Learned estimates of DFT results.

When monoclinic LaMg2GaO5 [C2/m] is calculated with ML-HSE06 hybrid DFT, the estimated bandgap energy is 4.72 eV. When rhombohedral CaCu2MoO6 [R3] is calculated with ML-HSE06 hybrid DFT, the estimated bandgap energy is 2.70 eV. We ran ML-HSE06 hybrid DFT on triclinic C2H9N4NaO3S [P-1] and found that its estimated bandgap energy is 4.74 eV. When tetragonal BiGa2Se4 [P4/nnc] is calculated with ML-HSE06 hybrid DFT, the estimated bandgap energy is 2.71 eV. When triclinic C13H16Cl3NO7 [P-1] is calculated with ML-HSE06 hybrid DFT, the estimated bandgap energy is 3.87 eV. We ran ML-HSE06 hybrid DFT on Ra3Y2MoO9 [P-3m1] and found that its estimated bandgap energy is 3.16 eV. We ran ML-HSE06 hybrid DFT on hexagonal Ca2Cu3P2O10 [P-62c] and found that its estimated bandgap energy is 3.41 eV. We ran ML-HSE06+D3 on monoclinic Mg3In2S6 [C2/m] and found that its estimated bandgap energy is 2.28 eV. When trigonal Cu2MnSn2S6 [P-31m] is calculated with ML-HSE06 hybrid DFT, the estimated bandgap energy is 0.65 eV. We ran ML-HSE06 hybrid DFT on triclinic Tl2V2I8Br [P-1] and found that its estimated bandgap energy is 0.08 eV. We ran ML-HSE06 hybrid DFT on LiCoV4O8 [R3m] and found that its estimated bandgap energy is 1.97 eV. When tetragonal CsNp2SbS8 [P4/nnc] is calculated with ML-HSE06 hybrid DFT, the estimated bandgap energy is 1.06 eV. We ran ML-HSE06 hybrid DFT on rhombohedral Sr2PtGe [R3m] and found that its estimated bandgap energy is 0.00 eV. We ran ML-GW (G0W0 from r2SCAN) on monoclinic WO(As2O7) [C2/m] and found that its estimated bandgap energy is 4.53 eV. When La2ZnO4 [P4/nmm] is calculated with ML-HSE06 hybrid DFT, the estimated bandgap energy is 2.58 eV. When trigonal Mg2Ga2S5 [P-3m1] is calculated with ML-DD-RSH-CAM with spin-orbit coupling, the estimated bandgap energy is 2.92 eV. When orthorhombic RbIn6Hg3BiO14 [Pbcm] is calculated with ML-GW (G0W0 from HSE06), the estimated bandgap energy is 3.01 eV. When orthorhombic MgBe2Hg3Te6 [Imm2] is calculated with ML-HSE06 hybrid DFT, the estimated bandgap energy is 1.50 eV. When trigonal SrYIO6 [P-31c] is calculated with ML-HSE06 hybrid DFT, the estimated bandgap energy is 4.60 eV. When orthorhombic Rb2NiSe3 [Cmcm] is calculated with ML-DD-RSH-CAM with spin-orbit coupling, the estimated bandgap energy is 1.97 eV. When monoclinic RuNi8S15 [Cm] is calculated with ML-HSE06 hybrid DFT, the estimated bandgap energy is 0.00 eV. We ran ML-HSE06 hybrid DFT on Ba2ScO4 [P21/c] and found that its estimated bandgap energy is 4.51 eV. When tetragonal CsPSn4Ge [I-4m2] is calculated with ML-HSE06 hybrid DFT, the estimated bandgap energy is 0.37 eV. When SnP2S6 [R3] is calculated with ML-HSE06 hybrid DFT, the estimated bandgap energy is 2.13 eV. When triclinic B12H23NO6 [P1] is calculated with ML-HSE06 hybrid DFT, the estimated bandgap energy is 6.86 eV. When rhombohedral Sr24Nb15VO64 [R3m] is calculated with ML-HSE06 hybrid DFT, the estimated bandgap energy is 5.28 eV. When monoclinic KMgVO4 [P21/c] is calculated with ML-HSE06 hybrid DFT, the estimated bandgap energy is 5.52 eV. When monoclinic FrRb(IO3)2 [Pm] is calculated with ML-HSE06 hybrid DFT, the estimated bandgap energy is 4.34 eV. When Cu2PtRuO5 [P-1] is calculated with ML-HSE06 hybrid DFT, the estimated bandgap energy is 1.05 eV. We ran ML-GW (G0W0 from HSE06) on Sr3YbH9 [I212121] and found that its estimated bandgap energy is 3.51 eV. We ran ML-HSE06 hybrid DFT on hexagonal EuFe2H6 [P6/mmm] and found that its estimated bandgap energy is 0.09 eV. We ran ML-HSE06 hybrid DFT on trigonal AgBiSe2 [P-3m1] and found that its estimated bandgap energy is 0.72 eV.